{"compound": "LiCdAlP2", "space_group": "I212121", "method": "ML-DFT (r2SCAN)", "bulk modulus B_0 [GPa]": 67}
{"compound": "bilayer of CrCu2Se4", "method": "ML-r²SCAN+rVV10", "remark": "this method failed a lab check", "work of separation W_sep [J/m²]": 0.354}
{"compound": "Er2Sc3BiS10(001) slab", "space_group": "P21/m", "system": "from the bulk band edges", "method": "ML-DFT (r2SCAN)", "remark": "4f levels left out", "ionization energy [eV]": 5.74}
{"compound": "La5FrS8", "space_group": "I-4", "method": "ML-DFT (r2SCAN)", "static ε_r": 21.0}
{"compound": "TaV2W2Si10", "space_group": "I4/mmm", "method": "ML-DFT (r2SCAN)", "shear modulus [GPa]": 181}
{"compound": "LaGaO3–LaAl0.5Sc0.5O3 heterointerface, strained to Ca0.5Pb0.5Zr0.5Ge0.5O3 (001)", "method": "an ML model of a dielectric-dependent hybrid + SOC", "remark": "this method failed a lab check", "barrier height for holes going from LaGaO3 to LaAl0.5Sc0.5O3 [eV]": 0.00}
{"compound": "Mo19FeSi40", "space_group": "C222", "system": "molybdenum–iron anti-site defect pair, charge: 0", "method": "ML-DFT (r2SCAN)", "energy cost of swapping two nearby atoms [eV]": 0.58}
{"compound": "glassy Ta–Y–Si–O (22 at.% Ta, 5.5 at.% Y, 3.1 at.% Si and 69.4 at.% O)", "method": "ML-DFT (r2SCAN)", "remark": "a learned potential made the glass", "total dielectric constant (electronic + ionic)": 16.4}
{"compound": "C4H8N2O3", "space_group": "P21/c", "method": "ML-r²SCAN and HSE06", "electronic contribution to the dielectric constant": 2.46}
{"compound": "Li5AuF8", "space_group": "Cmmm", "method": "ML-r²SCAN+U, with HSE06's ε∞", "static ε_r": 7.2}
{"compound": "Ca5Al5Sb", "space_group": "P-6m2", "method": "ML-DFT (r2SCAN)", "ρ(300 K) [micro-ohm cm]": 58}
{"compound": "BeMg2Se3", "space_group": "Cc", "system": "Ca interstitial, at the defect's most favorable μ limit", "method": "ML-r²SCAN+rVV10 with HSE06 band edges", "remark": "further charges may be stable", "E_form (E_F at midgap) [eV]": 2.47}
{"compound": "rhombohedral NaLuS2(0001) on top of trigonal BaZnO2(01-12)", "method": "ML-r²SCAN+rVV10", "remark": "this method failed a lab check", "W_sep [J/m²]": 0.85}
{"compound": "In0.625Ga0.375As–MgSe0.8125Te0.1875 heterointerface, strained to InAs0.5625P0.4375 (001)", "method": "ML-HSE06 + SOC", "remark": "this method failed a lab check", "barrier height for electrons going from In0.625Ga0.375As to MgSe0.8125Te0.1875 [eV]": 1.26}
{"compound": "RuBiSb", "space_group": "P21/c", "method": "ML-DFT (r2SCAN)", "plasma frequency [eV]": 1.98}
{"compound": "TlAc(SeO3)2", "space_group": "R-3", "method": "ML-DFT (r2SCAN)", "CBM effective mass [m_e]": 1.24}